Values estimated by a neural network for known or invented materials.

We ran ML-r2SCAN+rVV10 with HSE06 band edges on orthorhombic Cr3C2(100)/sulvanite-type Cu3VSe4(110) (remark: this method failed a lab check) and found that its electron barrier is 0.62 eV.